Estimated by a model fitted to DFT

cubic CsBr (110) with a rhombohedral RbNdSe₂ (101̄4) overlayer; ML-predicted r2SCAN+rVV10; work of separation 0.4 J/m²
tetragonal Th₂N₂Te (101) with a tetragonal AlGaAs₂ (100) [zincblende (110)] overlayer; ML-predicted r2SCAN+rVV10; work of separation 0.8 J/m²
P63/mmc Ta2AlC(0001) on Fm-3m Yb(100); ML-predicted r2SCAN+rVV10; work of separation 2.8 J/m²
cubic RuS₂ (100) with a cubic LiBr (110) overlayer; ML-predicted r2SCAN+rVV10; work of separation 0.7 J/m²